Estimated by a model fitted to DFT

ML-estimated r2SCAN+rVV10 run on Ni3Ge(110) [Pm-3m]/NaAlF4(010) [Cmcm] (remark: this method failed a lab check: work of separation) finished: W_sep = 0.9 J m-2
ML-estimated r2SCAN+rVV10 run on Pd(111) [Fm-3m]/PdAs2(111) [Pa-3] finished: W_sep = 3.4 J m-2
ML-estimated r2SCAN+rVV10 run on Ir(111) [Fm-3m]/TiO2(101) [P4_2/mnm] (remark: this method failed a lab check: work of separation) finished: W_sep = 1.7 J m-2
ML-estimated r2SCAN+rVV10 run on HgF2(111) [Fm-3m]/Zr3GeO8(001) [I-42m] finished: W_sep = 1.9 J m-2
ML-estimated r2SCAN+rVV10 run on WSi2(110) [I4/mmm]/RbNdS2(10-11) [R-3m] (remark: this method failed a lab check: work of separation) finished: W_sep = 0.8 J m-2
ML-estimated r2SCAN+rVV10 run on K(110) on Mo2B(101) (CuAl2 structure) (remark: this method has passed no lab check, and failed one on pairs that react) finished: W_sep = 1.1 J m-2
ML-estimated r2SCAN+rVV10 run on P6/mmm TaB2(10-12) on P42/mnm FeGa3(101) (remark: this method failed a lab check: work of separation) finished: W_sep = 4 J m-2
ML-estimated r2SCAN+rVV10 run on Co(0001) [P6_3/mmc]/PrH2(111) [Fm-3m] finished: W_sep = 2.8 J m-2
ML-estimated r2SCAN+rVV10 run on W(111) [Im-3m]/TlErS2(0001) [R-3m] (remark: this method failed a lab check: work of separation) finished: W_sep = 1.1 J m-2
ML-estimated r2SCAN+rVV10 run on La2O2S(0001) [P-3m1]/LaOF(101) [P4/nmm] finished: W_sep = 1.8 J m-2
ML-estimated r2SCAN+rVV10 run on Ti3AlN(110) [Pm-3m]/Ba3MgNb2O9(10-12) [P-3m1] (remark: this method failed a lab check: work of separation) finished: W_sep = 2.5 J m-2
ML-estimated r2SCAN+rVV10 run on Fm-3m Al(111) on Pnnm OsP2(001) (remark: this method failed a lab check: work of separation) finished: W_sep = 2.9 J m-2
ML-estimated r2SCAN+rVV10 run on Fd-3m Si(110) on P21/c Ca3WO6(001) finished: W_sep = 1.6 J m-2
ML-estimated r2SCAN+rVV10 run on Rh(111)/Li2O(110) (antifluorite type) (remark: this method failed a lab check: a work of adhesion's change between two substrates) finished: W_sep = 1.5 J m-2
ML-estimated r2SCAN+rVV10 run on B13C2(01-15) [R-3m]/TiRu(100) [Pm-3m] finished: W_sep = 4.6 J m-2
ML-estimated r2SCAN+rVV10 run on Hf3Ge(100) [P4_2/n]/La2Sn2O7(100) [Fd-3m] (remark: this method failed a lab check: work of separation) finished: W_sep = 3.2 J m-2